These notes report only estimates from a machine-learned model of what the named methods would give, not calculations or measurements. Some random noise has been added.

According to estimated HSE06, the binding energy (cost of moving the two defects far apart, all species neutral) for a complex of the S_i defect and one Ni atom in an interstitial position at nearest-neighbour separation in wurtzite BeO equals 5.7 eV.
Checked the estimated HSE06 pairwise binding energy for a single Ti atom replacing Ga adjacent to Cd occupying one Ga site in zinc-blende GaSb (remark: all defects neutral) and got about 1.5 eV.
The pairing energy (isolated neutral defects minus neutral pair, positive if bound) obtained with estimated HSE06 for one Sr atom in place of a host Zn atom immediately neighbouring substitutional Te on the Se site in ZnSe is 0.5 eV.
According to estimated HSE06, the pairwise binding energy for a vacancy on the Al sublattice paired with the In-on-Al substitution at nearest-neighbour distance in AlN (P63mc) (remark: all defects neutral) equals about 0.3 eV.
Next is P occupying one Sc site and an interstitial Cu atom side by side in bixbyite Sc2O3 (remark: all defects neutral), where estimated HSE06 puts the defect-pair binding energy at 2.1 eV.
As for Sc2O3 (Ia-3) containing an interstitial S atom and a single C interstitial as nearest neighbours, the neutral complex binding energy with estimated HSE06 comes out at 2.81 eV.
Based on estimated HSE06, the binding energy (neutral pair relative to its separate neutral parts, positive if bound) for an extra Sc atom between lattice sites and substitutional Ba on the La site on neighbouring sites in hexagonal La2O3 is estimated at about 4.24 eV.
Question: For GaAs (F-43m) containing a single Sc interstitial and one Bi atom in place of a host Ga atom as nearest neighbours, what is the neutral binding energy (referenced to the two isolated neutral defects, positive if pairing is favoured) in estimated HSE06? Answer: 0.78 eV.
Estimated HSE06 | the nearest-neighbour configuration of a vacancy on the Al sublattice and Se on the N sublattice in wurtzite AlN | binding energy (cost of moving the two defects far apart, all species neutral) | 6.3 eV
For the nearest-neighbour pair of one As atom in place of a host O atom and the Bi-on-O substitution in Y2O3 (Ia-3), the binding energy (neutral pair relative to its separate neutral parts, positive if bound) expected from estimated HSE06 is 0.7 eV.
For the neutral-pair binding energy of the S_i defect next to one Te atom in place of a host Sb atom in GaSb, estimated HSE06 yields 0.5 eV.
In this work, the pair binding energy (energy of the isolated neutral defects minus that of the neutral pair) for substitutional C on the As site immediately neighbouring the H-on-As substitution in AlAs at the estimated HSE06 level is about 1.2 eV.
Turning to a single Mo interstitial and an interstitial B atom in adjacent positions in the θ-Al2O3 lattice, the estimated HSE06 defect-pair binding energy (all species neutral, positive for attraction) amounts to about 3.10 eV.
The estimated HSE06 data give the pair stabilization energy (energy saved by combining two neutral defects into a neutral complex) for the nearest-neighbour pair of the In_W substitutional defect and Ru occupying one W site in monolayer WSe2 as 1.2 eV.
